Predictions of a model fitted to DFT (not calculations)

an ML model of a dielectric-dependent hybrid with spin–orbit coupling gives the β-Al0.5Ga1.5O3/β-Al1.25In0.5Ga0.25O3 heterojunction grown on β-Al1.5In0.25Ga0.25O3(001) (remark: this method failed a lab check) a hole barrier from the first layer into the second of 0.03 eV.
an ML model of a dielectric-dependent hybrid with spin–orbit coupling gives the PbTiO3/YLuO3 heterojunction grown on SrTiO3(001) (remark: this method failed a lab check) a hole barrier from the first layer into the second of 0.69 eV.
ML-DFT (r2SCAN) predicts that Ni4Mg9La11 (Cmmm) has a plasma frequency of 2.13 eV.
ML-r2SCAN+rVV10 with HSE06 band edges predicts that a substitutional O impurity at the Se site in GaSe (P-6m2) (remark: further charges may be stable) has a transition level above valence band (0/-1) of 1.62 eV.
ML-r2SCAN+rVV10 with HSE06 band edges predicts that the PtCoO2(01-12)/triclinic HfZrO4(101) [baddeleyite (-101)] interface (remark: this method failed a lab check) has an electron barrier of 2.62 eV.
ML-r2SCAN+rVV10 gives P-4m2 InGaSb2(001) [zincblende (100)] on P63/mmc Ru(0001) (remark: this method failed a lab check) a work of separation of 2.50 J/m².
ML-r2SCAN+rVV10 predicts that Sc5Te2(111) (C2/c) has a surface energy of 1.08 J/m².
ML-DFT (r2SCAN) predicts that Mo2Zr (P-3m1) has a shear modulus of 59 GPa.